Surrogate-model predictions

ZrC(100) (Fm-3m) on HfSiO4(110) (I41/amd)
functional: surrogate r2SCAN+rVV10
remark: this method failed a lab check: work of separation
W_sep: 0.69 J/m^2

Im-3m Li(100) on R-3m KErS2(10-14)
functional: surrogate r2SCAN+rVV10
remark: this method failed a lab check: work of separation
W_sep: 0.92 J/m^2

Cu(100) (Fm-3m) on Hf2Ge(112) (I4/mcm)
functional: surrogate r2SCAN+rVV10
W_sep: 3.28 J/m^2

CoGa3(111) (P42/mnm) on Cs2HgO2(101) (I4/mmm)
functional: surrogate r2SCAN+rVV10
remark: this method failed a lab check: work of separation
W_sep: 1.02 J/m^2

ZnTe(100) (F-43m) on AuBr(001) (P42/ncm)
functional: surrogate r2SCAN+rVV10
W_sep: 0.31 J/m^2

V2B3(010) (Cmcm) on RuGe(100) (P213)
functional: surrogate r2SCAN+rVV10
remark: this method failed a lab check: work of separation
W_sep: 4.14 J/m^2

LaZn(110) (Pm-3m) on CuGaS2(110) (I-42d)
functional: surrogate r2SCAN+rVV10
remark: this method failed a lab check: work of separation
W_sep: 1.9 J/m^2

FeAl6(100) (Cmcm) on TaRuSb(110) (F-43m)
functional: surrogate r2SCAN+rVV10
remark: this method failed a lab check: work of separation
W_sep: 2.97 J/m^2